A fitted model's guesses for materials that may not exist:

BaTi$_{0.25}$Zr$_{0.75}$O$_3$/PbGe$_{0.5}$Ti$_{0.5}$O$_3$, (001) orientation, at the in-plane lattice constant of BaZr$_{0.5}$Sn$_{0.5}$O$_3$ was studied in an ML model of a dielectric-dependent hybrid+SOC (remark: this method failed a lab check), where its barrier height for electrons going from BaZr$_{0.75}$Ti$_{0.25}$O$_3$ to PbTi$_{0.5}$Ge$_{0.5}$O$_3$ equals -0.37 eV.